According to an ML model of the study of adsorption in HSE06 (starting from r2SCAN's structures), the (1 0 1) surface of Pu₅Te₇ (plutonium telluride) (C2/m) has an energy of hydrogen adsorption with the Heyd–Scuseria–Ernzerhof (HSE06) functional of -0.12 eV.

According to ML-r2SCAN meta-GGA, intermetallic ZrNbGa₄ (Pmc2₁) has a shear modulus of elasticity of 78 GPa.

According to ML-DD-RSH-CAM, the point defect Nb_Mo in orthorhombic aluminium molybdate (remark: further charges may be stable) has a trap level Et − Ev (0/-) of 3.09 eV.

At the ML-r2SCAN+rVV10 with HSE06 band edges level, Ag(001) on Li3PO4(010) (lithiophosphate structure) shows an n-type barrier height of 4.30 eV.

At the ML-HSE06 hybrid DFT level, Al₀.₃₅Ta₀.₃₁Si₀.₂₈Ti₀.₀₆O₁.₉₈ glass (remark: a learned potential made the glass) shows a predicted electronic band gap taking tail states into account of 4.66 eV.

At the ML-r2SCAN+rVV10 with HSE06 band edges level, fcc Pb(110) on hexagonal Li₃As(10-10), fit 3 (remark: this method failed a lab check) shows an n-type barrier height of 0.28 eV.

According to ML-r2SCAN meta-GGA, a NbAl₃ contact on Si(110) has a specific interfacial energy of 1.24 J/m2.

According to ML-r2SCAN+rVV10, Pt(001) deposited on rock salt-type TaC(001) (remark: this method failed a lab check) has a work of interfacial separation per unit area of 3.71 J/m2.